# Values estimated by a neural network for known or invented materials (not calculations)

With ML-r²SCAN, we obtain for La3AgSiSe7 (P63) an energy-harvesting figure of merit FOM_max of 1.89 GPa. With ML-r²SCAN, we obtain for SrZnCdC2O7 (Pmc21) an energy-harvesting figure of merit FOM_max of 2.92 GPa.